Machine-learning estimates, not calculations

SiC (P63mc), Bi migration by the vacancy mechanism, 4H, on C's site, paired with a vacancy of C, charge -1 | surrogate HSE | migration barrier 4.73 eV
monoclinic HfO2 (P21/c), Mo on Hf's site next to Y on Hf's site | ML-predicted HSE | binding energy (positive if they attract) (Mo_Hf(-1) + Y_Hf(-1) → Mo_Hf–Y_Hf(-2)) -0.19 eV